Estimated by a model fitted to DFT

## rhenium(0001)/TiAl-terminated Ti3AlC(111) (antiperovskite structure) stack
ML-predicted r2SCAN+rVV10 results
remark: this method has passed no lab check, and failed one on pairs that react
work of separation (WoS): 5.19 J m⁻²

## vanadium diboride (10-12) [P6/mmm] deposited on cobalt(0001) [P6_3/mmc]
ML-predicted r2SCAN+rVV10 results
work of interfacial separation: 4.2 J m⁻²

## tantalum diboride (0001) [P6/mmm] deposited on barium carbonate (100) [Pnma]
ML-predicted r2SCAN+rVV10 results
remark: this method failed a lab check: work of separation
work of interfacial separation: 1.26 J m⁻²

## Pm-3m ScRh3(100) on I-42d ZnGeP2(110)
ML-predicted r2SCAN+rVV10 results
remark: this method failed a lab check: work of separation
work of interfacial separation: 3.96 J m⁻²

## cadmium sulfide (0001)B [P6_3mc] deposited on gallium arsenide (111)B [F-43m]
ML-predicted r2SCAN+rVV10 results
work of interfacial separation: 1.08 J m⁻²

## yttrium monosilicide (111) [Cmcm] deposited on strontium hafnate (001) [Pnma]
ML-predicted r2SCAN+rVV10 results
remark: this method failed a lab check: work of separation
work of interfacial separation: 1.71 J m⁻²

## hafnium(10-10) [P6_3/mmc] deposited on zirconium dodecaboride (100) [Fm-3m]
ML-predicted r2SCAN+rVV10 results
work of interfacial separation: 5.39 J m⁻²

## ruthenium(0001) [P6_3/mmc] deposited on TlErS2(0001) [R-3m]
ML-predicted r2SCAN+rVV10 results
remark: this method failed a lab check: work of separation
work of interfacial separation: 0.95 J m⁻²

## titanium(0001)/sodium oxide (110) (antifluorite structure) stack
ML-predicted r2SCAN+rVV10 results
remark: this method failed a lab check: a work of adhesion's change between two substrates
work of separation (WoS): 2.03 J m⁻²

## MnGa(001) [P4/mmm] deposited on strontium nitride iodide (0001) [R-3m]
ML-predicted r2SCAN+rVV10 results
remark: this method failed a lab check: work of separation
work of interfacial separation: 0.47 J m⁻²

## tantalum monoboride (010) [Cmcm] deposited on chromium dioxide (110) [P4_2/mnm]
ML-predicted r2SCAN+rVV10 results
work of interfacial separation: 3.79 J m⁻²

## YPt3(111) [Pm-3m] deposited on FeNi3(111) [Pm-3m]
ML-predicted r2SCAN+rVV10 results
work of interfacial separation: 3.58 J m⁻²